Approximate values from a learned model for possibly hypothetical materials (not simulated directly):

ML-r2SCAN+rVV10 predicts that ScBaAs (I4/mmm) has an elastic stiffness constant C66 of 36.5 GPa.

ML-r2SCAN+U gives Mn₂RhO₄ (P4₁22) a Js of 0.510 T.

ML-r2SCAN+U predicts that SrCd₃Ni₄S₈O₃₂ (C2) has a maximum local magnetic moment of 1.77 μ_B.

ML-r²SCAN gives HgMnMg₂S₄ (I4̄2m) (300 K) an upper cut-off frequency enclosing 50% of the integrated spectral thermal conductivity κ(ω) of 46.9 cm-1.